ML-r2SCAN+rVV10 gives P0.03Te0.37S0.6 glass (remark: a learned potential made the glass) an energy of formation of 0.12 eV atom⁻¹.
ML-r2SCAN+rVV10 gives amorphous Hf79Si21 oxynitride with 6% N (remark: a learned potential made the glass) an energy of formation of -3.42 eV atom⁻¹.
ML-r2SCAN+rVV10 predicts that La0.47Hf0.29Ba0.24O1.525 glass (remark: a learned potential made the glass) has an energy of formation of -3.59 eV atom⁻¹.
ML-r2SCAN+rVV10 gives Si0.87P0.13O2.065 glass (remark: a learned potential made the glass) an energy of formation of -2.86 eV atom⁻¹.
ML-r2SCAN+rVV10 gives amorphous Si68Co14Al11Zr7 oxynitride with 58% N (remark: a learned potential made the glass) an energy of formation of -1.78 eV atom⁻¹.
ML-r2SCAN+rVV10 gives In0.05Te0.95 glass (remark: a learned potential made the glass) an energy of formation of 0.07 eV atom⁻¹.
ML-r2SCAN+rVV10 predicts that Ba0.21Si0.3Se0.49 glass (remark: a learned potential made the glass) has an energy of formation of -0.94 eV atom⁻¹.
ML-r2SCAN+rVV10 gives Nb0.2Ge0.29S0.51 glass (remark: a learned potential made the glass) an energy of formation of -0.44 eV atom⁻¹.
ML-r2SCAN+rVV10 predicts that W0.61In0.27Sn0.12O2.475 glass (remark: a learned potential made the glass) has an energy of formation of -2.11 eV atom⁻¹.
ML-r2SCAN+rVV10 predicts that Sb0.44Te0.08S0.48 glass (remark: a learned potential made the glass) has an energy of formation of -0.14 eV atom⁻¹.
ML-r2SCAN+rVV10 predicts that BAlSiOxNy glass (B:Al:Si = 50:27:23, O:N = 89:11) (remark: a learned potential made the glass) has an energy of formation of -2.57 eV atom⁻¹.
ML-r2SCAN+rVV10 predicts that In0.68Si0.17Ga0.15O1.585 glass (remark: a learned potential made the glass) has an energy of formation of -2.04 eV atom⁻¹.
ML-r2SCAN+rVV10 gives Si0.74B0.2Ge0.06O1.9 glass (remark: a learned potential made the glass) an energy of formation of -2.82 eV atom⁻¹.
ML-r²SCAN predicts that Ti0.71Bi0.17N0.12 glass (remark: a learned potential made the glass) has an energy of formation of -0.39 eV atom⁻¹.
ML-r2SCAN+rVV10 gives Nb0.53Sr0.34Si0.13O1.925 glass (remark: a learned potential made the glass) an energy of formation of -3.07 eV atom⁻¹.
ML-r2SCAN+rVV10 gives Ta0.68Zr0.32O2.34 glass (remark: a learned potential made the glass) an energy of formation of -3.21 eV atom⁻¹.
ML-r²SCAN predicts that Co0.67Zr0.12P0.21 glass (remark: a learned potential made the glass) has an energy of formation of -0.31 eV atom⁻¹.
ML-r2SCAN+rVV10 predicts that Ni0.26Ba0.24B0.5 glass (ρ = 3.314 g/cm³) (remark: a learned potential made the glass) has an energy of formation of -0.02 eV atom⁻¹.
ML-r2SCAN+rVV10 gives amorphous Al63Zn20Ba13Si4 oxide (remark: a learned potential made the glass) an energy of formation of -2.95 eV atom⁻¹.
ML-r2SCAN+rVV10 gives KSiBOxNy glass (K:Si:B = 52:43:5, O:N = 67:33) (remark: a learned potential made the glass) an energy of formation of -2.02 eV atom⁻¹.
ML-r2SCAN+rVV10 gives SiHfYOxNy glass (Si:Hf:Y = 55:42:3, O:N = 47:53) (remark: a learned potential made the glass) an energy of formation of -2.22 eV atom⁻¹.
ML-r2SCAN+rVV10 gives amorphous Hf85Cu15 oxide (remark: a learned potential made the glass) an energy of formation of -3.47 eV atom⁻¹.
ML-r2SCAN+rVV10 predicts that Ge0.19As0.17Se0.64 glass (remark: a learned potential made the glass) has an energy of formation of -0.13 eV atom⁻¹.
ML-r2SCAN+rVV10 predicts that amorphous Al63As37 oxide (remark: a learned potential made the glass) has an energy of formation of -2.56 eV atom⁻¹.